Estimates, from a fitted model

Columns: ML-estimated lattice constant a [nm]; ML-estimated thermal conductivity [W/(m K)]
cubic Ca1.1Y0.15F1.9 (space group Fm-3m): 0.714 2.9
cubic CoIr3Si (space group Pm-3m): 0.4727 11
trigonal Rb0.28Cs1.72PdC2 (space group P-3m1): 0.5761 1.7
tetragonal Al8LaTa4 (space group I4/mmm): 0.737 14
tetragonal F6FeK2Na (space group I4/mmm): 0.754 2.6
hexagonal Co17O2 (space group P63/mmc): 0.5932 33
hexagonal KMgO9V3 (space group P-6c2): 0.729 2.2
tetragonal CuEu2OS6Si2 (space group P-421m): 0.960 1.5
RbZnTe2 (space group I-4m2): 0.6087 1.8
cubic AuLuMg2 (space group Fm-3m): 0.765 40
tetragonal Pr0.92La0.08Co1.78Bi2 (space group I4/mmm): 0.5368 7.6
Ga0.18Cu3.82O6H6Cl2 (space group R-3m): 0.640 2.9
hexagonal Be3CoH7NO6 (space group P63): 0.749 2.4
cubic CsN13 (space group Fm-3c): 1.061 1.5
CeZn2Ge2 (space group P4/mmm): 0.4183 12
cubic Fe2GeS (space group F-43m): 0.4874 4.7
cubic Au2S3 (gold(III) sulfide) (space group Im-3m): 0.663 3.4
hexagonal GeNiPr (space group P63mc): 0.4205 5.9
cubic MnCo0.63Fe1.37Si (space group Fm-3m): 0.5631 8
cubic ErGeNi (space group F-43m): 0.6203 14
tetragonal Ba0.06Ti0.15Nb0.567Zn0.283Pb0.94O3 (space group P4mm): 0.4208 1.1
half-Heusler HoPtSb: 0.647 3.0
tetragonal CCs2(NH2)3 (space group P42/m): 0.871 1.1
cubic Dy4Mn0.67Al11.96B0.04 (space group Im-3m): 0.915 19